| Formula | Space group | System | Functional | Solution energy relative to the elemental solute [eV] |
|---|---|---|---|---|
| fcc copper | - | isolated Nb solute atom | ML-r2SCAN | 1.32 |
| manganese (Mn) | I-43m, No. 217 | isolated Ca solute atom | ML-r2SCAN | 1.28 |
| Sn | I41/amd | dilute Sb solute | ML-r2SCAN | 0.15 |
| hafnium (Hf) | P63/mmc, No. 194 | isolated Bi solute atom | ML-r2SCAN | -0.21 |